Formula; Method; Remark; Work per unit area to separate the interface without relaxation [J/m²]
largely disordered PbTl on amorphous HfO₂, with 4.5 O/nm² at the interface; ML-DFT-r2SCAN; a learned potential made the glass; 2.49
crystalline CrTa on amorphous HfSiO4; ML-DFT-r2SCAN; a learned potential made the glass; 2.51
Nb₃V on amorphous HfSiO₄; ML-DFT-r2SCAN; a learned potential made the glass; 2.21
largely disordered Ba₃Al on amorphous Al₂O₃, with 2 O/nm² at the interface; ML-DFT-r2SCAN; a learned potential made the glass; 2.66
crystalline TcZrC2 on amorphous Al2O3; ML-DFT-r2SCAN; a learned potential made the glass; 1.35
TaPd on amorphous Al₂O₃; ML-DFT-r2SCAN; a learned potential made the glass; 1.74
largely disordered BeNi on amorphous ZrO2 with 7 O/nm² between them; ML-DFT-r2SCAN; a learned potential made the glass; 4.12
crystalline Ta3AlN4 on amorphous HfSiO4; ML-DFT-r2SCAN; a learned potential made the glass; 1.42
Ru3Mg on amorphous HfO2; ML-DFT-r2SCAN; a learned potential made the glass; 2.61
largely disordered Al3Be on amorphous ZrO2; ML-DFT-r2SCAN; a learned potential made the glass; 2.42
crystalline Ir₃YN₄ on amorphous ZrO₂; ML-DFT-r2SCAN; a learned potential made the glass; 2.37
AuZr on amorphous HfSiO₄; ML-DFT-r2SCAN; a learned potential made the glass; 1.86
Zn₃Cd on amorphous ZrO₂, with 2 O/nm² at the interface; ML-DFT-r2SCAN; a learned potential made the glass; 1.97
Lu₃Tc on amorphous HfO₂; ML-DFT-r2SCAN; a learned potential made the glass; 3.70
Pb₃Tc on amorphous HfO₂, with 7 O/nm² at the interface; ML-DFT-r2SCAN; a learned potential made the glass; 2.25
Zr₃Pt on amorphous Al₂O₃, with 4.5 O/nm² at the interface; ML-DFT-r2SCAN; a learned potential made the glass; 3.11